Estimated by a model fitted to DFT

1. HfO2 (Pca21), N on O's site next to a vacancy of O: ML-predicted HSE06 (remark: shallow levels aren't counted) transition level above valence band (+7/+5) 0.78 eV
2. β-trisilicon tetranitride, substitutional Mn on the Si site next to substitutional Zr on the Si site (Mn_Si–Zr_Si): estimated HSE06 (remark: shallow levels aren't counted) transition level above valence band (0/-1) 2.04 eV